Estimated by a model fitted to DFT

ML-estimated r2SCAN+rVV10 predicts that NbGa3 (101) grown on Cu3Au (111) has an ideal work of separation of 2.92 J m-2.
ML-estimated r2SCAN+rVV10 predicts that Ta2Se3 (10-1) grown on NbC (100) has an ideal work of separation of 0.79 J m-2.
ML-estimated r2SCAN+rVV10 predicts that PdHg (101) grown on Nb6C5 (110) has an ideal work of separation of 2.49 J m-2.
ML-estimated r2SCAN+rVV10 predicts that LaRu2 (111) grown on TiAl3 (001) has an ideal work of separation of 2.87 J m-2.
ML-estimated r2SCAN+rVV10 gives Ru(0001) on Ni2Si(101) (Co2Si structure) (remark: this method has passed no lab check, and failed one on pairs that react) an ideal work of separation of 4.78 J m-2.
ML-estimated r2SCAN+rVV10 predicts that YNi2 (111) grown on MnAl (201) has an ideal work of separation of 3.18 J m-2.
ML-estimated r2SCAN+rVV10 gives Cd (10-10) grown on GaO2H (100) (remark: this method failed a lab check: work of separation) an ideal work of separation of 0.42 J m-2.
ML-estimated r2SCAN+rVV10 gives YNi2 (100) grown on K2SnCl6 (100) (remark: this method failed a lab check: work of separation) an ideal work of separation of 2.06 J m-2.
ML-estimated r2SCAN+rVV10 predicts that NiB (010) grown on Cs2PbCl6 (100) (remark: this method failed a lab check: work of separation) has an ideal work of separation of 0.24 J m-2.
ML-estimated r2SCAN+rVV10 gives SiO2 (110) (I-42d) grown on Ag2O3 (010) an ideal work of separation of 2.04 J m-2.
ML-estimated r2SCAN+rVV10 gives Cd (0001) grown on Pd5B2 (201) an ideal work of separation of 2.45 J m-2.
ML-estimated r2SCAN+rVV10 gives NbPd3 (001) grown on VTc (110) an ideal work of separation of 5.05 J m-2.
ML-estimated r2SCAN+rVV10 gives Be (0001) grown on Cu3Ge (001) an ideal work of separation of 2.41 J m-2.
ML-estimated r2SCAN+rVV10 predicts that a film of Pt (111) on KBr (001) (remark: this method failed a lab check: a work of adhesion's change between two substrates) has an ideal work of separation of 0.61 J m-2.
ML-estimated r2SCAN+rVV10 predicts that a film of Pt (001) on zinc blende-type BN (110) (remark: this method failed its lab check) has an ideal work of separation of 1.84 J m-2.
ML-estimated r2SCAN+rVV10 gives Pm-3m CoAl(100) on Pm-3m YAg(110) an ideal work of separation of 3.9 J m-2.
ML-estimated r2SCAN+rVV10 predicts that a film of W (110) on YPO4 (100) (remark: this method failed a lab check: a work of adhesion's change between two substrates) has an ideal work of separation of 1.03 J m-2.
ML-estimated r2SCAN+rVV10 predicts that Pm-3m Sc3InN(110) on P63/mmc K3Bi(0001) (remark: this method failed a lab check: work of separation) has an ideal work of separation of 0.85 J m-2.
ML-estimated r2SCAN+rVV10 predicts that YPt2 (110) grown on GdTaO4 (001) (remark: this method failed a lab check: work of separation) has an ideal work of separation of 1.81 J m-2.
ML-estimated r2SCAN+rVV10 gives Rh (110) grown on Sr2Ru3O10 (100) an ideal work of separation of 2.1 J m-2.
ML-estimated r2SCAN+rVV10 gives Fm-3m Xe(100) on P-4m2 AlInAs2(100) [zincblende (110)] an ideal work of separation of 0.17 J m-2.
ML-estimated r2SCAN+rVV10 predicts that KCl (110) grown on LiO (11-20) has an ideal work of separation of 0.66 J m-2.
ML-estimated r2SCAN+rVV10 gives SiGe (110) grown on Sr2PdO3 (001) an ideal work of separation of 0.58 J m-2.
ML-estimated r2SCAN+rVV10 predicts that Na3As (10-10) grown on TcP3 (100) has an ideal work of separation of 0.71 J m-2.
ML-estimated r2SCAN+rVV10 predicts that R-3m Bi2GeTe4(0001) on I4/mcm BaTe2(100) has an ideal work of separation of 0.37 J m-2.
ML-estimated r2SCAN+rVV10 gives monoclinic MoO2 (010) grown on CaMg2N2 (0001) (remark: this method failed a lab check: work of separation) an ideal work of separation of 1.38 J m-2.
ML-estimated r2SCAN+rVV10 predicts that Fm-3m BaTe(100) on I-4 ZnGa2Se4(001) has an ideal work of separation of 0.79 J m-2.
ML-estimated r2SCAN+rVV10 gives P63/mmc Nb4AlC3(0001) on Pmn21 Cu2ZnSiS4(010) (remark: this method failed a lab check: work of separation) an ideal work of separation of 1.87 J m-2.
ML-estimated r2SCAN+rVV10 gives LaRu2 (110) grown on Nb3Te4 (10-10) an ideal work of separation of 2.39 J m-2.
ML-estimated r2SCAN+rVV10 gives Ir2P (110) grown on Au2O3 (110) (remark: this method failed a lab check: work of separation) an ideal work of separation of 3.37 J m-2.
ML-estimated r2SCAN+rVV10 gives fcc Co (110) grown on TiGe2 (010) an ideal work of separation of 3.57 J m-2.
ML-estimated r2SCAN+rVV10 gives Cr (110) grown on Th2N2Te (103) (remark: this method failed a lab check: work of separation) an ideal work of separation of 1.95 J m-2.